Estimates for ideal, clean interfaces

crystal & functional & remark & work of separation W_sep [J m-2] \\
\hline
tetragonal CuAu(001)/orthorhombic bismuth indate (100) & ML-r2SCAN+rVV10 & this method failed a lab check: work of separation & 1.73 \\
I4/mcm Ta5Si3(110) on Pm-3m YZn(110) & ML-r2SCAN+rVV10 & - & 3.28 \\
tetragonal Ti₅Te₄(110)/trigonal Ho₂O₂Se(01-11) & ML-r2SCAN+rVV10 & this method failed a lab check: work of separation & 1.16 \\
CrSi2-type niobium digermanide (10-10)/monoclinic Pt₃Si(10-1) & ML-r2SCAN+rVV10 & - & 3.28 \\
Fm-3m Cs2TeCl6(110) on R-3m LaSb5O12(10-14) & ML-r2SCAN+rVV10 & - & 0.34 \\
cubic LaRh₂(100)/hexagonal PtSb(10-10) & ML-r2SCAN+rVV10 & - & 2.81 \\
hexagonal tungsten carbide (10-10)/cubic SrMg(100) & ML-r2SCAN+rVV10 & - & 2.81 \\
Pnma NiGe(001) on I4/mcm Mo5Si3(100) & ML-r2SCAN+rVV10 & - & 3.55 \\